{"compound": "monoclinic ZnBe2Se3", "space_group": "Cc", "method": "ML-DFT-r2SCAN", "maximum IR mode intensity [km/mol]": 562}
{"compound": "monoclinic SrNa2S4", "space_group": "P21/m", "method": "ML-DFT-r2SCAN", "maximum IR mode intensity [km/mol]": 257}